pretty sure the ML-estimated elastic constant c12 of PrAlS3 (R-3c) is 90 GPa

pretty sure the ML-estimated heat conductivity of Fe₇O₃ is 0.13 W/(cm K)

pretty sure the ML-estimated elastic constant C11 of Te5GeAs (P4/mmm) is 32.4 GPa

pretty sure the ML-estimated average atomic volume of Hg₃Pt is 21.3 Å³/atom